Estimates from a network trained on simulations for real and hypothetical materials.

ML-r²SCAN run on SiGe (100) covered by Pd₂As finished: interfacial energy = 0.03 J/m^2
ML-HSE run on BeSiN₂ in #33, S incorporated on the N sublattice (remark: further charges may be stable) finished: trap level Et − Ev (0/-1) = 5.69 eV
ML-r²SCAN+rVV10 run on Au₄TiMg₃Se₇ in #107 finished: estimated Eg = 0.69 eV
ML-r²SCAN run on MoNi₆NbZrC₆ in #1 finished: estimated Eg = 0.00 eV
ML-GGA-PBEsol run on Sn₄Fe₃GaV₂Zr₆ in #139 finished: intrinsic resistivity at 300 K = 100 μΩ·cm
ML-r²SCAN with HSE06's shift run on a-Sn₂₁Ge₂₃Se₅₆ (at.%) (remark: a learned potential made the glass; this method failed a lab check) finished: estimated Tauc gap = 1.15 eV
ML-r²SCAN run on ZrNd₄C₃As₂ in #175 (remark: 4f levels left out) finished: estimated Eg = 0.00 eV
ML-HSE06, on the structure from r²SCAN run on Ti₃MnYLa₃O₁₄ in #166 finished: electronic contribution to the relative permittivity at the HSE06 level = 5.50
ML-r²SCAN run on Y2Ti2SiO9 in C2/m, at 300 K finished: phonon thermal conductivity of the isotopically pure crystal = 3.20 W/(m·K)
ML-r²SCAN run on Sc2InNiPt in P6, (11-20) surface finished: E_vac − EF = 3.73 eV
ML-r²SCAN+rVV10 run on Na2BeSnSe4 in I-4, Be and Sn on each other's sites, charge: 0 finished: site-exchange energy for two neighboring atoms = 1.12 eV
ML-r²SCAN run on Mn₃WSc₂ in #123 finished: bulk modulus K = 79 GPa
ML-r²SCAN0 run on Zn8(TeO4)(SO4)7 in Cm finished: E_f = -1.50 eV/atom
ML-r²SCAN run on HgBaRbSb in #129, neutral vacancy on the Rb sublattice, rubidium chemical potential at its upper limit finished: formation energy = 1.71 eV
ML-r²SCAN+rVV10 run on YScO₄ in #8 finished: estimated Eg = 4.04 eV
ML-r²SCAN run on Mn2Pd6B in P4/mmm finished: bulk modulus K = 162 GPa
ML-r²SCAN+D3 run on a-Ge₃₄Sb₂₄Se₄₂ (at.%) (remark: a learned potential made the glass) finished: estimated E_gap (excl. tail states) = 1.19 eV
ML-HSE run on SrC₂S₂O₆F₆ in #2 finished: ε∞ = 2.08
ML-r²SCAN run on ScAg₅F₈ in #82 finished: effective hole mass = 9.3 m_0
ML-r²SCAN+rVV10 run on Sb₂Te₂S in #166, (0001) surface plane finished: surface energy per unit area = 0.15 J/m^2
ML-r²SCAN+rVV10 run on C₂HAg₂ClN₂S₂ in #14, (011) surface plane finished: surface energy per unit area = 0.26 J/m^2
ML-r²SCAN+rVV10 run on I-43d Sc4C3(100) on Pnma Ba3GeO(010) (remark: this method failed a lab check) finished: ideal work of separation (W_sep) = 1.55 J/m^2
ML-r²SCAN run on Ir₅B₂ in #15, neutral vacancy on the B sublattice, boron chemical potential at its upper limit finished: formation energy = 0.95 eV
ML-r²SCAN+rVV10 run on Cmcm SrSn(010) on P4/mmm TaRu(111) (remark: this method failed a lab check) finished: ideal work of separation (W_sep) = 2.16 J/m^2